Learned estimates of DFT results for possibly hypothetical materials

formula, functional, remark, bond length averaged over all bonds [angstrom]
"glassy Si-C-H (38 at.% C and 7 at.% H, balance Si, mass density 2.323 g cm⁻³)", ML-r2SCAN+rVV10, a learned potential made the glass, 2.003